Surrogate-model predictions

wurtzite ZnO, 0 state of Zr substituting Zn and migrating via a Zn vacancy by ML-predicted r2SCAN -> activation energy for migration 1.43 eV